# Neural-network predictions for possibly hypothetical materials (not calculations)

Calculations on SiGe (Ge fraction 0.96875)/Zn$_{0.25}$Mg$_{0.75}$S$_{0.875}$Te$_{0.125}$, pseudomorphic on Si(001) with ML-HSE06 with spin–orbit coupling (remark: this method failed a lab check) yield a band offset VBM(Si$_{0.03125}$Ge$_{0.96875}$) − VBM(Zn$_{0.25}$Mg$_{0.75}$S$_{0.875}$Te$_{0.125}$) of 2.08 eV.
With ML-r2SCAN+rVV10, we obtain for ScTiCuBi$_3$Sb (Pm) a formation energy of -0.34 eV per atom.